Properties predicted by machine learning for real and hypothetical materials (not simulated directly).

tetragonal Ca$_{2}$AgAl$_{7}$ (P4mm, #99)
functional: ML-r2SCAN
ω$_{p}$,min: 1.73 eV

hexagonal La$_{3}$Nb$_{6}$B$_{12}$RuC$_{4}$ (P$\bar{6}$2m, #189)
functional: ML-r2SCAN
⟨ε$_{2}$^inter⟩ (800–2500 nm): 36.5

trigonal MnIrAsO$_{6}$ (P$\bar{3}$1c, #163)
functional: ML-r²SCAN+U
phonon free energy F$_{ph}$(200 K): 63.5 meV/atom

orthorhombic Dy$_{2}$Si$_{2}$O$_{7}$ (Pnma, #62), (0 1 0) face, from the bulk band edges
functional: ML-HSE06
remark: 4f levels left out
electron affinity: -1.06 eV

tetragonal MgVRhFe (P4mm, #99)
functional: ML-r2SCAN
elastic stiffness C13: 70 GPa

monoclinic CuMgF$_{4}$ (C2/m, #12)
functional: ML-r²SCAN+U
maximum spin moment within an atomic sphere: 0.81 μ_B

CuPuCl6 (C2/m)
functional: ML-r²SCAN+rVV10 shifted to the HSE06 gap
589 nm birefringence: 0.37

Y5Au4Ge (P4/mmm)
functional: ML-r2SCAN
transverse wave speed c$_{T}$: 1.86 km/s